Estimated by a model fitted to DFT

{"formula": "Au(100) with a fcc Co(100) overlayer", "xc": "ML-estimated r²SCAN+rVV10", "work per unit area to separate the interface into two free surfaces [J m-2]": 3.36}
{"formula": "HfPdSn(100) with a SnF₄(001) overlayer", "xc": "ML-estimated r²SCAN+rVV10", "work per unit area to separate the interface into two free surfaces [J m-2]": 1.96}
{"formula": "ferroelectric orthorhombic HfO₂(110) with a TiTc(110) overlayer", "xc": "ML-estimated r²SCAN+rVV10", "remark": "this method failed a lab check: work of separation", "work per unit area to separate the interface into two free surfaces [J m-2]": 2.34}
{"formula": "TaAs(101) with an Au(111) overlayer", "xc": "ML-estimated r²SCAN+rVV10", "work per unit area to separate the interface into two free surfaces [J m-2]": 2.51}